Machine-learning estimates, not calculations

Calculations on Mn substituting for B paired with substitutional Sc on the B sublattice in cubic BN with ML-predicted HSE06 (remark: shallow levels aren't counted) yield a transition level for 0/-1 relative to the VBM of 3.23 eV.

Calculations on a single Al vacancy and substitutional Ag on the Al site on neighbouring sites in α-Al2O3 with ML-HSE06 (remark: shallow levels aren't counted) yield a -2/-3 thermodynamic level (from VBM) of 2.06 eV.

With surrogate HSE06, we obtain for F at a site normally held by O paired with one Cu atom in an interstitial position at nearest-neighbour distance in monoclinic HfO2 an energy lowering upon pairing, F_O(+1) + Cu_i(+1) → F_O–Cu_i(+2) of -0.09 eV.

Calculations on an extra C atom between lattice sites adjacent to the S-on-O substitution in zircon-type HfSiO4 with surrogate HSE06 (remark: shallow levels aren't counted) yield a CBM-referenced depth of ε(-2/-3) of 0.49 eV.

Calculations on Nb on Zr's site next to S on O's site in monoclinic ZrO2 in P21/c with surrogate HSE06 (remark: shallow levels aren't counted) yield a position of the 0/-1 level above the VBM of 4.28 eV.

Calculations on vacancy-mediated Si diffusion in CaF2 in Fm-3m (fluorite-type, on Ca's site, paired with a vacancy of Ca, charge 0) with surrogate r2SCAN yield a migration enthalpy of 2 eV.

Calculations on a complex of a single Y atom replacing Ga and one Ca atom in place of a host Ga atom at nearest-neighbour separation in beta-Ga2O3 with estimated HSE06 yield a Fermi-level-dependent binding energy at the conduction band's bottom of 0.01 eV.

Calculations on a nearest-neighbor pair of substitutional Sb on the Si sublattice and Cl replacing a Si atom in 4H-SiC with estimated HSE06 yield a complex binding energy, Cl_Si(-1) + Sb_Si(+1) → Cl_Si–Sb_Si(0) of 0.8 eV.

With surrogate HSE06, we obtain for Ta on Ga's site next to a vacancy of As in zinc-blende GaAs a reaction energy gain for Ta_Ga(0) + v_As(-1) → Ta_Ga–v_As(-1) of 1.12 eV.

With surrogate HSE06, we obtain for the Mo_Al-Zn_Al pair in wurtzite AlN (remark: shallow levels aren't counted) a transition level above valence band (+2/+1) of 1.48 eV.

Calculations on Mo on In's site next to a vacancy of O in bixbyite In2O3 in Ia-3 with ML-predicted HSE06 yield a defect-pair binding energy for Mo_In(+3) + v_O(+2) → Mo_In–v_O(+5) of -1.91 eV.

With ML-estimated HSE06, we obtain for the C_Be-Li_i pair in wurtzite BeO in P63mc a binding energy (positive if they attract) (between neutral defects) of 3.03 eV.

With ML-predicted r2SCAN, we obtain for the +4 state of Sn in interstitial configuration in LiTaO3 (rhombohedral) a diffusion barrier of 2.96 eV.

With ML-HSE06, we obtain for a pair made of vanadium in an interstitial position and N on a lattice site in diamond cubic elemental silicon in Fd-3m, no. 227 (remark: shallow levels aren't counted) a (0/+) CTL above the VBM of 0.54 eV.

Calculations on the +3 state of interstitial Fe in α-quartz SiO2 with estimated HSE06 yield a hopping barrier for long-range diffusion of 0.22 eV.

With surrogate HSE06, we obtain for a vacancy of Hf next to interstitial O in HfZrO4 in Pc (an ordered alloy) a pair binding energy at total charge -1 of 1.93 eV.

With surrogate HSE06, we obtain for an interstitial Cr atom directly beside a single C interstitial in wurtzite GaN a binding energy for all-neutral constituents of 2 eV.

Calculations on a complex of substitutional Ga on the In sublattice and Ga on the In site in zinc-blende InP with surrogate HSE06 yield a binding energy (positive if they attract) (between neutral defects) of -0.06 eV.

Calculations on a nearest-neighbor pair of a zirconium atom occupying a titanium site and a zirconium atom occupying a strontium site in antiferrodistortive SrTiO3 with estimated HSE06 yield a stabilization energy of the pair in Zr_Sr(0) + Zr_Ti(0) → Zr_Sr–Zr_Ti(0) of 0 eV.

With ML-estimated HSE06, we obtain for one N atom in an interstitial position as a nearest neighbour of the F interstitial in hexagonal La2O3 in P-3m1 a fixed-charge binding energy for F_i(-1) + N_i(+3) → F_i–N_i(+2) of 1.24 eV.

Calculations on one Sn atom in place of a host Y atom next to one Ge atom in place of a host Y atom in cubic Y2O3 in Ia-3 with ML-predicted HSE06 (remark: shallow levels aren't counted) yield a transition level above valence band (+2/0) of 3.46 eV.

With ML-predicted HSE06, we obtain for the nearest-neighbour configuration of the N-on-O substitution and a vacancy on the O sublattice in fluorite CeO2 a binding energy for N_O(+4) + v_O(+2) → N_O–v_O(+6) of -0.46 eV.

Calculations on Ti on Ga moving with a neighbouring V_Ga in the +1 charge state in GaSb (zinc-blende) with ML-r2SCAN yield a migration barrier of 1.73 eV.

With surrogate HSE06, we obtain for an Al atom occupying a Si site next to an Al atom occupying a Si site in beta-Si3N4 in P63/m a binding energy of the pair in charge state +1 of 0.33 eV.